Machine-learning estimates, not calculations

compound	space group	system	method	remark	result
bulk 2H-WS2	-	P_i carrying total charge +1	surrogate r2SCAN	-	hopping barrier for long-range diffusion 0.96 eV
diamond cubic Si	Fd-3m	vanadium at a substitutional site adjacent to calcium at a substitutional site	estimated DFT-HSE06	-	E_b (energy cost of separating the pair) for neutral defects 1.5 eV
wurtzite AlN	-	Fe_Al-Re_Al pair	ML-predicted HSE06	-	energy lowering upon pairing, Fe_Al(0) + Re_Al(+3) → Fe_Al–Re_Al(+3) -0.05 eV
monoclinic ZrO2	P2_1/c	Zr-site Sr neighboring a vanadium interstitial defect	ML-predicted HSE06	shallow levels aren't counted	ε(2-/3-) − Ev 5.17 eV
monoclinic HfO2	-	single In atom replacing Hf and the La-on-Hf substitution side by side	ML-HSE06	-	binding energy with the Fermi level at the host's own trapped hole's level 0.9 eV
HfSiO4	I41/amd	Sc on the Hf sublattice adjacent to Mo on the Si sublattice	ML-estimated HSE06	-	binding energy of the -2 complex -0.11 eV
diamond	-	Be on C's site next to interstitial Fe	surrogate HSE06	shallow levels aren't counted	transition level above valence band (0/-1) 2.88 eV
bixbyite Y2O3	-	Ag on Y's site next to Zn on Y's site	ML-HSE06	-	binding energy in the neutral charge state 1.02 eV
wurtzite GaN	-	lanthanum at a gallium site paired with tellurium in place of one nitrogen atom	estimated HSE06	-	binding energy with pair and constituents neutral 0.11 eV
α-quartz SiO2	P3221	N_i-N_i pair	estimated HSE06	-	binding energy for N_i(0) + N_i(+1) → N_i–N_i(+1) 2.74 eV
zircon-type ZrSiO4	-	manganese interstitial beside a fluorine atom occupying an oxygen site	ML-HSE06	shallow levels aren't counted	transition level above valence band (+5/+4) 0.71 eV
MgO	Fm-3m	one F atom in an interstitial position with C substituting for Mg as its nearest neighbour	estimated HSE06	shallow levels aren't counted	thermodynamic +1/-1 level above the valence band 4.66 eV
zinc-blende SiGe	F-43m	single B atom replacing Si and a single In atom replacing Ge on neighbouring sites, an ordered alloy	surrogate HSE06	-	binding energy (positive if they attract) (Fermi level at mid-gap) -0.28 eV
zinc-blende InP	-	complex of F on the P sublattice and Ga substituting for In at nearest-neighbour separation	ML-HSE06	-	binding energy (positive if they attract) (Fermi level at the valence band's top) 0.3 eV
h-BN	P63/mmc	Ba substituting for B paired with B at a site normally held by N at nearest-neighbour distance	estimated HSE06	shallow levels aren't counted	+1/0 level relative to the VBM 2.21 eV
3C-SiC	-	nearest-neighbour pair of the Sn-on-Si substitution and one Se atom in place of a host Si atom	estimated HSE06	-	fixed-charge binding energy (q = +1) -0.02 eV
CaF2	-	0 state of Ge in interstitial configuration, fluorite-type	surrogate HSE06	-	rate-limiting migration barrier 0.78 eV
rutile SnO2	P42/mnm	complex of an extra, interstitial iron atom and a nitrogen interstitial	ML-predicted HSE06	-	binding energy when E_F lies at the conduction band's bottom 1.33 eV
wurtzite ZnO	-	interstitial Mo carrying total charge +4	estimated r2SCAN	-	energy barrier for diffusion (excluding formation) 1.31 eV
zinc-blende GaAs	-	nearest-neighbor pair of a F_As substitution and Ca at a Ga site	ML-estimated HSE06	-	charge-conserving binding energy for Ca_Ga(-1) + F_As(+2) → Ca_Ga–F_As(+1) 1.8 eV
HfZrO4	Pc	Al_Zr-Hf_i pair, an ordered alloy	surrogate HSE06	shallow levels aren't counted	E_C − ε(-1/-2) 0.36 eV
germanium	-	Te at a site normally held by Ge directly beside P substituting for Ge	ML-estimated HSE06	-	binding energy (positive if they attract) (between neutral defects) 0.33 eV
β-Ga2O3	-	complex of the Be_i defect and Nb at a site normally held by Ga at nearest-neighbour separation	ML-predicted HSE06	-	binding energy (positive if they attract) (Nb_Ga(0) + Be_i(0) → Nb_Ga–Be_i(0)) 0.34 eV
zinc-blende AlAs	-	Al vacancy immediately neighbouring a single O interstitial	surrogate HSE06	-	binding energy for all-neutral constituents 0.89 eV